Task: estimate the ML-HSE06 + SOC result for the InAlSb (In fraction 0.125)/In0.9375Al0.0625As0.3125P0.6875 heterojunction on a (110) InP substrate (remark: this method failed a lab check).
Answer: hole barrier from the first layer into the second 0.89 eV

Q: What does ML-HSE06 + SOC give for the In0.25Ga0.75As0.25Sb0.75/In0.6875Al0.3125As0.875Sb0.125 heterojunction on a (001) In0.125Al0.875As substrate (remark: this method failed a lab check)?
A: The hole barrier from the first layer into the second is 0.70 eV.

Q: What does ML-HSE06 + SOC give for the In0.0625Al0.625Ga0.3125P/InGaP (In fraction 0.25) heterojunction on a (001) GaAs substrate (remark: this method failed a lab check)?
A: The hole barrier from the first layer into the second is -0.29 eV.

Q: What does ML-HSE06 + SOC give for Zn0.3125Cd0.6875Se/CdTe on ZnTe(001) (remark: this method failed a lab check)?
A: The hole barrier from the first layer into the second is -0.93 eV.